ML estimates for materials that may not exist

We ran ML-r2SCAN meta-GGA on paired Mg-on-Ru and Ru-on-Mg antisites in RuIn8Al2Mg11 (#12) (charge: 0) and found that its total energy change on exchanging the positions of two nearby atoms is 1.23 eV. When paired Au-on-Ga and Ga-on-Au antisites in Ga5Au3La2 (#72) (charge: 0) is calculated with ML-r2SCAN meta-GGA, the total energy change on exchanging the positions of two nearby atoms is 0.17 eV. When paired Nb-on-Fe and Fe-on-Nb antisites in FeNb (#123) (charge: 0) is calculated with ML-r2SCAN meta-GGA, the total energy change on exchanging the positions of two nearby atoms is 0.99 eV. When Ca and Sc on each other's sites in Ca2Sc5Ga8Si5 (P2/m) (charge: 0) is calculated with ML-r2SCAN meta-GGA, the total energy change on exchanging the positions of two nearby atoms is 0.28 eV. We ran ML-r2SCAN meta-GGA on paired Sb-on-O and O-on-Sb antisites in antimony trioxide (#137) (charge: 0) and found that its total energy change on exchanging the positions of two nearby atoms is 5.14 eV. When paired Ta-on-C and C-on-Ta antisites in WTaTiScC4 (#160) (charge: 0) is calculated with ML-r2SCAN meta-GGA, the total energy change on exchanging the positions of two nearby atoms is 9.79 eV. When paired Na-on-Ga and Ga-on-Na antisites in Ga4NaK3O8 (#14) (charge: 0) is calculated with ML-r2SCAN meta-GGA, the total energy change on exchanging the positions of two nearby atoms is 1.89 eV. We ran ML-r2SCAN meta-GGA on paired V-on-In and In-on-V antisites in VInPb2O6 (#99) (charge: 0) and found that its total energy change on exchanging the positions of two nearby atoms is 1.34 eV. We ran ML-r2SCAN meta-GGA on Th and Ti on each other's sites in Ti3ThO8 (Immm) (charge: 0) and found that its total energy change on exchanging the positions of two nearby atoms is 2.15 eV. When paired Mg-on-Ba and Ba-on-Mg antisites in BaMgTe2 (#115) (charge: 0) is calculated with ML-r2SCAN meta-GGA, the total energy change on exchanging the positions of two nearby atoms is 1.33 eV. When paired Mn-on-As and As-on-Mn antisites in MnAs2O4 (#14) (charge: 0) is calculated with ML-r2SCAN+U, the total energy change on exchanging the positions of two nearby atoms is 1.96 eV. We ran ML-r2SCAN meta-GGA on O and Sb on each other's sites in MnBi3Sb2O9 (P-3c1) (charge: 0) and found that its total energy change on exchanging the positions of two nearby atoms is 3.80 eV. When paired Al-on-Mg and Mg-on-Al antisites in Al4NiMg (#51) (charge: 0) is calculated with ML-r2SCAN meta-GGA, the total energy change on exchanging the positions of two nearby atoms is 0.76 eV. When paired Ca-on-Ni and Ni-on-Ca antisites in Ni5Ca (#216) (charge: 0) is calculated with ML-r2SCAN meta-GGA, the total energy change on exchanging the positions of two nearby atoms is 2.16 eV. We ran ML-r2SCAN meta-GGA on paired Ba-on-Si and Si-on-Ba antisites in Ga5Ba5Si (#187) (charge: 0) and found that its total energy change on exchanging the positions of two nearby atoms is 3.08 eV. We ran ML-r2SCAN+rVV10 on Al and In on each other's sites in Al3In2Ga3Sb8 (P-43m) (charge: 0) and found that its total energy change on exchanging the positions of two nearby atoms is -0.09 eV.